Estimates for ideal, clean interfaces

| compound | method | work of separation [J/m²] |
|---|---|---|
| Hf5Ge3(10-10) on top of SrNbO3(010) | ML-predicted r²SCAN+rVV10 | 2.98 |